Machine-learning estimates, not calculations

- V2MoO8(010) (Cmm2)/ZrO2(111) (Fm-3m): ML-r²SCAN+rVV10 work of separation 1.2 J/m²
- Al5C3N(0001) (P63/mmc)/LaGaO3(110) (Pnma): ML-r²SCAN+rVV10 work of separation 1.1 J/m²
- Ge(111) (Fd-3m)/Th2N2Te(101) (I4/mmm): ML-r²SCAN+rVV10 work of separation 1.2 J/m²
- HfRu(110) (Pm-3m)/SiC2N4(110) (Pn-3m): ML-r²SCAN+rVV10 (remark: this method failed a lab check: work of separation) work of separation 1.2 J/m²
- Nb3Pt(110) (Pm-3n)/Cu(100) (Fm-3m): ML-r²SCAN+rVV10 work of separation 3.7 J/m²
- HfB12(111) (Fm-3m)/Mg(10-10) (P63/mmc): ML-r²SCAN+rVV10 work of separation 3.9 J/m²
- P63/mmc Mo2GaC(0001) on F-43m AlP(110): ML-r²SCAN+rVV10 (remark: this method failed a lab check: work of separation) work of separation 3.3 J/m²
- RbCl(110) (Fm-3m)/VFeSb(110) (F-43m): ML-r²SCAN+rVV10 work of separation 0.5 J/m²
- Zn(0001) deposited on SiO2(0001) (quartz type): ML-r²SCAN+rVV10 (remark: this method failed a lab check: a work of adhesion's change between two substrates) work of separation 0.2 J/m²
- Mg(10-11) (P63/mmc)/LaP(100) (Fm-3m): ML-r²SCAN+rVV10 (remark: this method failed a lab check: work of separation) work of separation 1 J/m²
- Au2O3(100) (Fdd2)/WSe2(0001) (P63/mmc): ML-r²SCAN+rVV10 work of separation 0.5 J/m²
- TiAl(101) on CoSi2(110) (fluorite structure): ML-r²SCAN+rVV10 (remark: this method has passed no lab check, and failed one on pairs that react) work of separation 3.6 J/m²
- Tl(10-10) (P63/mmc)/TbHg(110) (Pm-3m): ML-r²SCAN+rVV10 work of separation 1.4 J/m²
- RbLuSe2(10-11) (R-3m)/TlBiS2(01-12) (R-3m): ML-r²SCAN+rVV10 work of separation 0.4 J/m²
- Si(110) (Fd-3m)/CdP2(110) (Pna21): ML-r²SCAN+rVV10 work of separation 1.8 J/m²
- Ti5Te4(110) (I4/m)/As2SO6(001) (P21212): ML-r²SCAN+rVV10 (remark: this method failed a lab check: work of separation) work of separation 0.5 J/m²
- Fm-3m Ag(111) on Pm-3m CoAl(111): ML-r²SCAN+rVV10 work of separation 2.7 J/m²
- NaCl(110) (Fm-3m)/ZrO2(100) (P42/nmc): ML-r²SCAN+rVV10 work of separation 0.5 J/m²
- I41/amd LuVO4(100) on P61 In2Se3(10-10): ML-r²SCAN+rVV10 work of separation 0.4 J/m²
- SnO(001) (P4/nmm)/CuI(100) (F-43m): ML-r²SCAN+rVV10 work of separation 0.4 J/m²
- Fm-3m PtIn2(110) on P63/mmc Lu(0001): ML-r²SCAN+rVV10 work of separation 2.9 J/m²
- Fm-3m Ac(111) on Fm-3m Co2MnAl(100): ML-r²SCAN+rVV10 work of separation 2.9 J/m²
- Pm-3m ZrIr3(100) on Fd-3m MgAl2O4(100): ML-r²SCAN+rVV10 (remark: this method failed a lab check: work of separation) work of separation 2.6 J/m²
- Hf2S(0001) (P63/mmc)/FeAs2(010) (Pnnm): ML-r²SCAN+rVV10 (remark: this method failed a lab check: work of separation) work of separation 3.3 J/m²